{"compound": "SiGe(100) with an Y5Si3 overlayer", "method": "ML-r²SCAN with HSE06 band edges", "remark": "this method failed a lab check", "n-type Schottky barrier [eV]": 0.33}